Task: estimate the ML-HSE06 with spin–orbit coupling result for the In0.625Ga0.375As/Al0.3125Ga0.6875As0.5625Sb0.4375 interface on Zn0.625Cd0.375Se(001) (remark: this method failed a lab check).
Answer: valence band offset (In0.625Ga0.375As relative to Al0.3125Ga0.6875As0.5625Sb0.4375) -0.2 eV

Q: What does ML-HSE06 with spin–orbit coupling give for In0.4375Al0.1875Ga0.375As0.25P0.75/Hg0.3125Zn0.6875S on GaAs(001) (remark: this method failed a lab check)?
A: The valence band offset (In0.4375Al0.1875Ga0.375As0.25P0.75 relative to Hg0.3125Zn0.6875S) is 0.7 eV.

Q: What does ML-HSE06 with spin–orbit coupling give for In0.375Ga0.625As/ZnS0.4375Te0.5625 on GaAs(001) (remark: this method failed a lab check)?
A: The valence band offset (In0.375Ga0.625As relative to ZnS0.4375Te0.5625) is 0.4 eV.

Q: What does ML-HSE06 with spin–orbit coupling give for Sn/In0.25Al0.75As0.5Sb0.5 on InAs(110) (remark: this method failed a lab check)?
A: The valence band offset (Sn relative to In0.25Al0.75As0.5Sb0.5) is 0.4 eV.

Q: What does ML-HSE06 with spin–orbit coupling give for the In0.0625Al0.3125Ga0.625N/In0.375Al0.625N interface on AlN(0001) (remark: this method failed a lab check)?
A: The valence band offset (In0.0625Al0.3125Ga0.625N relative to In0.375Al0.625N) is -0.3 eV.

Task: estimate the ML-HSE06 with spin–orbit coupling result for the In0.9375Al0.0625As/AlSb interface on GaSb(001) (remark: this method failed a lab check).
Answer: valence band offset (In0.9375Al0.0625As relative to AlSb) -0.2 eV

Q: What does ML-HSE06 with spin–orbit coupling give for InAs/In0.5625Al0.4375As0.9375P0.0625 on GaAs0.0625Sb0.9375(001) (remark: this method failed a lab check)?
A: The valence band offset (InAs relative to In0.5625Al0.4375As0.9375P0.0625) is 0.1 eV.

Task: estimate the ML-HSE06 with spin–orbit coupling result for the Al0.1875Ga0.8125N/In0.125Al0.3125Ga0.5625N interface on GaN(0001) (remark: this method failed a lab check).
Answer: valence band offset (Al0.1875Ga0.8125N relative to In0.125Al0.3125Ga0.5625N) -0.1 eV

Task: estimate the ML-HSE06 with spin–orbit coupling result for the AlAs/Hg0.4375Zn0.5Mg0.0625Se interface on AlAs0.9375P0.0625(001) (remark: this method failed a lab check).
Answer: valence band offset (AlAs relative to Hg0.4375Zn0.5Mg0.0625Se) 0.0 eV

Task: estimate the ML-HSE06 with spin–orbit coupling result for the Hg0.375Cd0.625S/AlAs0.5Sb0.5 interface on GaSb(001) (remark: this method failed a lab check).
Answer: valence band offset (Hg0.375Cd0.625S relative to AlAs0.5Sb0.5) -0.9 eV

Task: estimate the ML-HSE06 with spin–orbit coupling result for the In0.4375Ga0.5625As/GaAs interface on GaAs(110) (remark: this method failed a lab check).
Answer: valence band offset (In0.4375Ga0.5625As relative to GaAs) 0.2 eV

Task: estimate the ML-HSE06 with spin–orbit coupling result for the Ge/In0.25Ga0.75As0.0625P0.9375 interface on Si0.25Ge0.75(001) (remark: this method failed a lab check).
Answer: valence band offset (Ge relative to In0.25Ga0.75As0.0625P0.9375) 0.9 eV